Predictions of a model fitted to DFT for materials that may not exist (not first-principles results).

| Compound | Space group | Method | High-frequency dielectric constant ε∞ |
|---|---|---|---|
| LiMgAlP2 | Pna2_1, orthorhombic | ML-r2SCAN | 6.73 |
| lead pyroarsenate | R-3m, rhombohedral | ML-r²SCAN and HSE06 | 4.30 |
| K3WO3F3 | P-1, triclinic | ML-HSE06 | 2.33 |
| Nd2MoO6 | I41/acd | ML-r2SCAN | 4.18 |